Predictions of a model fitted to DFT (not simulated directly):

With ML-r2SCAN, we obtain for NaMgSb (P4/nmm) a lateral contraction ratio ν of 0.25.
With ML-r2SCAN, we obtain for Sr2CaCo6Ge6 (No. 6) a lateral contraction ratio ν of 0.21.
With ML-r2SCAN, we obtain for Pd2PtAu4 (C2/m) a lateral contraction ratio ν of 0.40.
With ML-r2SCAN, we obtain for LaRh2Mo2 (No. 139) a lateral contraction ratio ν of 0.37.
Calculations on KSnHCO2 (P21/c) with ML-r2SCAN+rVV10 yield a lateral contraction ratio ν of 0.26.
Calculations on Y2MgAg2 (P4/mbm) with ML-r2SCAN yield a lateral contraction ratio ν of 0.39.
With ML-r2SCAN, we obtain for CsHAs2O6 (P21/c) a lateral contraction ratio ν of 0.28.
With ML-r2SCAN, we obtain for Ca2Rh7 (R-3m) a lateral contraction ratio ν of 0.33.
Calculations on Sc2In2GePtRh2 (No. 187) with ML-r2SCAN yield a lateral contraction ratio ν of 0.36.
With ML-r2SCAN, we obtain for Ca3MgSn8 (No. 160) a lateral contraction ratio ν of 0.34.
With ML-r2SCAN, we obtain for YNi6Si4 (No. 215) a lateral contraction ratio ν of 0.33.
Calculations on Ga3In12Sn (P4/mmm) with ML-r2SCAN yield a lateral contraction ratio ν of 0.44.
Calculations on I3B2 (No. 71) with ML-r2SCAN yield a lateral contraction ratio ν of 0.25.
With ML-r2SCAN, we obtain for Sc8CTe3S4 (R-3m) a lateral contraction ratio ν of 0.23.
With ML-r2SCAN, we obtain for CaYIr6 (No. 183) a lateral contraction ratio ν of 0.35.
Calculations on BaAl8Cr6AgGe3 (No. 82) with ML-r2SCAN yield a lateral contraction ratio ν of 0.20.